{"formula": "FO₁₂Se₄Y₃", "sg": "No. 173", "xc": "ML-HSE06", "electronic dielectric constant": 3.10}